# Surrogate-model predictions for known or invented materials (not calculations)

ML-r2SCAN+rVV10 with HSE06 band edges run on Im-3m V(100) on I4/mmm Ba4As2O(001) (remark: this method failed a lab check) finished: n-type Schottky barrier = -0.17 eV
ML-r2SCAN+rVV10 with HSE06 band edges run on Pnma MoGe2(001) on P21/c NdS2(100) (remark: this method failed a lab check; 4f levels left out) finished: n-type Schottky barrier = -0.27 eV
ML-r2SCAN+rVV10 with HSE06 band edges run on BaNbO₃(110)/CaTe(100) contact (remark: this method failed a lab check) finished: n-type Schottky barrier = 0.60 eV
ML-r2SCAN+rVV10 with HSE06 band edges run on NbSe₂(0001)/ZnSnF₆(011̄2) contact (remark: this method failed a lab check) finished: n-type Schottky barrier = 0.45 eV
ML-r2SCAN+rVV10 with HSE06 band edges run on CuAl(112̄)/AlSb(111)B contact (remark: this method failed a lab check) finished: n-type Schottky barrier = 1.07 eV
ML-r2SCAN+rVV10 with HSE06 band edges run on P63mc MoN(10-10) on R-3m CuRhO2(01-12) (remark: this method failed a lab check) finished: n-type Schottky barrier = 1.05 eV
ML-r2SCAN+rVV10 with HSE06 band edges run on CuAu₃(110)/KAlF₄(001) contact (remark: this method failed a lab check) finished: n-type Schottky barrier = 5.11 eV
ML-r2SCAN+rVV10 with HSE06 band edges run on Bi(0001)/Si₃Ge(210) [diamond structure (310)] contact (remark: this method failed a lab check) finished: n-type Schottky barrier = 0.48 eV
ML-r2SCAN+rVV10 with HSE06 band edges run on TmIn₃(100)/Ba₃MgNb₂O₉(112̄0) contact (remark: this method failed a lab check; 4f levels left out) finished: n-type Schottky barrier = 0.18 eV
ML-r2SCAN+rVV10 with HSE06 band edges run on fcc Co(111)/hexagonal ZnS(0001)A contact (remark: this method failed a lab check) finished: n-type Schottky barrier = 1.87 eV
ML-r2SCAN+rVV10 with HSE06 band edges run on Os(101̄1)/RbAu(110) contact (remark: this method failed a lab check) finished: n-type Schottky barrier = -0.27 eV
ML-r2SCAN+rVV10 with HSE06 band edges run on LaSe(100)/BaTe₂(112) contact (remark: this method failed a lab check) finished: n-type Schottky barrier = 0.28 eV
ML-r2SCAN+rVV10 with HSE06 band edges run on NbP(001)/GdNbO₄(010) contact (remark: this method failed a lab check; 4f levels left out) finished: n-type Schottky barrier = 0.95 eV
ML-r2SCAN+rVV10 with HSE06 band edges run on Ru₅Si₃(010)/monoclinic HfO₂(101̄) contact, fit 4 (remark: this method failed a lab check) finished: n-type Schottky barrier = 2.11 eV
ML-r2SCAN+rVV10 with HSE06 band edges run on Zr₃AlN(001)/KF(100) contact (remark: this method failed a lab check) finished: n-type Schottky barrier = 1.04 eV
ML-r2SCAN+rVV10 with HSE06 band edges run on Y₂BiO₂(001)/InPO₄(011) contact (remark: this method failed a lab check) finished: n-type Schottky barrier = 0.84 eV